ML-DD-RSH-CAM gives a N-on-Te substitution in Ag2HgSiTeS3 (Cm, no. 8) (remark: further charges may be stable) a (−/0) defect level above the top of the valence band of 0.21 eV.
ML-HSE06 hybrid DFT gives La vacancy in La2Hf3O9 (C2/m) (remark: further charges may be stable) a (−/0) defect level above the top of the valence band of 1.03 eV.
ML-r2SCAN with HSE06 band edges gives Cr on Ge's site in Al2GeO4F2 (Pnma) (remark: further charges may be stable) a (−/0) defect level above the top of the valence band of 4.32 eV.
ML-DD-RSH-CAM gives interstitial N in Zn3UN4 (Pmn2_1, no. 31) (remark: further charges may be stable) a (−/0) defect level above the top of the valence band of 2.15 eV.
ML-HSE06 hybrid DFT predicts that a N-on-Se substitution in MgSe2 (Pa-3, no. 205) (remark: further charges may be stable) has a (−/0) defect level above the top of the valence band of 0.54 eV.
ML-r2SCAN with HSE06 band edges gives an interstitial H atom in yttrium oxytungstate (P2_12_12_1, no. 19) (remark: further charges may be stable) a (−/0) defect level above the top of the valence band of 4.51 eV.
ML-DD-RSH-CAM gives interstitial Ti in Lu2TiO5 (Cmcm) (remark: further charges may be stable) a (−/0) defect level above the top of the valence band of 5.70 eV.
ML-HSE06 hybrid DFT predicts that an Y-site vacancy in YCuSe2 (C2/m, no. 12) (remark: further charges may be stable) has a (−/0) defect level above the top of the valence band of 0.12 eV.
ML-HSE06 hybrid DFT gives a Ni-on-Sc substitution in scandium(III) sulfide (C2/m, no. 12) (remark: further charges may be stable) a (−/0) defect level above the top of the valence band of 0.30 eV.
ML-HSE06 hybrid DFT gives a C-on-As substitution in Zn4O(AsO4)2 (P2_1/c, no. 14) (remark: further charges may be stable) a (−/0) defect level above the top of the valence band of 0.99 eV.
ML-HSE06 hybrid DFT gives a Li-site vacancy in lithium indium telluride (I-42d, no. 122) (remark: further charges may be stable) a (−/0) defect level above the top of the valence band of 0.29 eV.
ML-r2SCAN+rVV10 with HSE06 band edges predicts that interstitial Se in CaAl2Se4 (P4/nbm, no. 125) (remark: further charges may be stable) has a (−/0) defect level above the top of the valence band of 2.46 eV.
ML-r2SCAN with HSE06 band edges gives C on N's site in Mg3N2 (Ia-3) (remark: further charges may be stable) a (−/0) defect level above the top of the valence band of 1.71 eV.
ML-HSE06 hybrid DFT predicts that an Al-site vacancy in aluminum monosulfide (R-3m, no. 166) (remark: further charges may be stable) has a (−/0) defect level above the top of the valence band of 0.43 eV.
ML-r2SCAN+rVV10 with HSE06 band edges predicts that antisite Sn on the S sublattice in Mn3SnS4 (Pmn2_1, no. 31) (remark: further charges may be stable) has a (−/0) defect level above the top of the valence band of 1.33 eV.
ML-r2SCAN with HSE06 band edges gives a P-on-Si substitution in Ag2SiSe3 (P2_1/c, no. 14) (remark: further charges may be stable) a (−/0) defect level above the top of the valence band of 1.06 eV.